Compound	Method	Remark	Work of separation [J/m²]
I4/mcm Co2B(101)/I4/mcm W2B(211)	ML-r2SCAN+rVV10	this method failed a lab check	5.51